ML-r2SCAN gives tetragonal RuMo5 (P4/mmm) a −Re(ε)/Im(ε) at a wavelength of 633 nm of 0.1.

ML-r2SCAN predicts that Ca5Mg6Pd2Pt10 (P1) has a −Re(ε)/Im(ε) at a wavelength of 633 nm of 0.4.

ML-r2SCAN predicts that orthorhombic CeCoGe2 (Cmcm) has a −Re(ε)/Im(ε) at a wavelength of 633 nm of 0.0.

ML-r2SCAN gives MgNiRh2B (P4/mmm) a −Re(ε)/Im(ε) at a wavelength of 633 nm of 0.1.

ML-r2SCAN predicts that orthorhombic Ca2Ni3Ga4 (Fmmm) has a −Re(ε)/Im(ε) at a wavelength of 633 nm of 0.5.

ML-r2SCAN predicts that tetragonal V6MoTc2 (I4/mmm) has a −Re(ε)/Im(ε) at a wavelength of 633 nm of 0.0.

ML-r2SCAN predicts that Ti7WCu8P12 (Pm) has a −Re(ε)/Im(ε) at a wavelength of 633 nm of 0.0.

ML-r2SCAN gives hexagonal Sc6NiAl2 (P-62m) a −Re(ε)/Im(ε) at a wavelength of 633 nm of 0.1.